Predictions of a model fitted to DFT for materials that may not exist:

compound & symmetry & functional & formation energy with spin-orbit coupling [eV/atom] \\
\hline
Nb₃Ru₂Cu & P4/mmm & ML-DFT-r2SCAN & -0.2 \\
Sc₂Ti₄Co₉Ni₉ & I4mm & ML-DFT-r2SCAN & -0.3 \\
Ta₈Lu & I4/mmm & ML-DFT-r2SCAN & 0.1 \\
TaRhReMg & F4̄3m & ML-DFT-r2SCAN & -0.3 \\